Estimated by a model fitted to DFT

formula, functional, work of separation (WoS) [J m-2]
orthorhombic ScSi(010)/hexagonal Nb₂AlC(0001) interface, estimated r2SCAN+rVV10, 3.1
CaCu5-type ThIr₅(10-10)/TaN(10-10) (P-62m) interface, estimated r2SCAN+rVV10, 4.8